However they are worded, all statements below give machine-learned estimates of the named method's results, not calculations or measurements. Some random noise has been added.

For a system consisting of the TiN (001)/AlF3 (01-12) interface after the addition of S at 4.2 atoms per nm² (remark: this method failed a lab check: a work of adhesion's change between two substrates), the ML-r²SCAN+rVV10 interfacial work of separation is 0.5 J m-2.
ML-r2SCAN predicts the film-substrate work of separation (including relaxation, with the impurity remaining on the surface where it is more stable) for Sn (100)/MoN (0001) with F at 1.08 monolayer coverage between film and substrate (remark: not checked against measurements) to be about 0.64 J m-2.
For In (101) on La-terminated La2SiO5 (010) with Cl at a coverage of 2/3 ML between them (remark: this method failed a lab check: a work of adhesion's change between two substrates), the relaxed adhesion energy (work per area to split the interface, minimized over which surface keeps the impurity) at the ML-r²SCAN+rVV10 level of theory is 0.9 J m-2.
For the Al (111)-on-Ti-terminated TiB2 (0001) interface carrying a sheet density of 1.1e15 O atoms per cm² (remark: this method has passed no lab check, and failed one on pairs that react), the ML-r²SCAN+rVV10 separation energy per unit area (after relaxation, impurity kept on the side that minimizes the energy) is 1.8 J m-2.
The predicted work of adhesion (energy per area to part the interface into relaxed surfaces, leaving the impurity where the energy is lower) for the Ta (110)/MoSi2 (001) boundary decorated with 1/2 ML of F (remark: not checked against measurements), using ML-r2SCAN, is 0.7 J m-2.
The ML-r2SCAN value of the work of adhesion (energy per area to part the interface into relaxed surfaces, leaving the impurity where the energy is lower) for the Fe (110)/NiGe (210) boundary decorated with 1.2e15 atoms/cm² of O (remark: not checked against measurements) is about 1.05 J m-2.
